Estimated by a model fitted to DFT

o-HfO2 in Pca21, first-neighbour pair formed by the N_O substitutional defect and a single S atom replacing O; estimated HSE06; defect-pair binding energy for N_O(-1) + S_O(-2) → N_O–S_O(-3): -0.01 eV
zinc-blende InP in F-43m, B replacing an In atom next to Sb at an In site; ML-estimated HSE06; binding energy of the pair in charge state +1: 0.08 eV
4H-SiC, Co interstitial beside B replacing a C atom; estimated HSE06; complex binding energy for total charge 0: 1.09 eV
germanium, one Na atom in an interstitial position immediately neighbouring the B-on-Ge substitution; surrogate HSE06; neutral binding energy: 1.01 eV
α-Al2O3 in R-3c, In on the Al sublattice and the Ga-on-Al substitution on neighbouring sites; ML-HSE06; neutral binding energy: 0 eV
molybdenite (MoS2) in P63/mmc, Sr replacing a Mo atom beside In in place of one Mo atom; ML-predicted HSE06; pair binding energy at total charge -3: -0.24 eV
bixbyite Sc2O3, substitutional Fe on the Sc site and one Li atom in place of a host Sc atom on neighbouring sites; ML-HSE06; binding energy associated with Fe_Sc(0) + Li_Sc(0) → Fe_Sc–Li_Sc(0): 0.82 eV
beta-Si3N4 in P63/m, one Zr atom in place of a host Si atom immediately neighbouring a single Ti atom replacing Si; estimated HSE06; binding energy of the pair in charge state 0: 0.09 eV
monoclinic ZrO2 in P21/c, nearest-neighbor pair of a Li_i interstitial and silicon on the oxygen site; surrogate HSE06; binding energy (positive if they attract) (Si_O(+4) + Li_i(+1) → Si_O–Li_i(+5)): -0.18 eV
α-quartz SiO2, Sr_Si substitution paired with an O interstitial; surrogate HSE06; pair binding energy (Sr_Si(+1) + O_i(0) → Sr_Si–O_i(+1)): 2.72 eV
rock-salt MgO, nearest-neighbor pair of a V_Mg vacancy and substitutional Sr on the Mg sublattice; estimated HSE06; energy lowering upon pairing, Sr_Mg(0) + v_Mg(-1) → Sr_Mg–v_Mg(-1): 0.79 eV
diamond cubic Si in Fd-3m, Be_Si-In_Si complex; estimated HSE06; neutral binding energy: 1.01 eV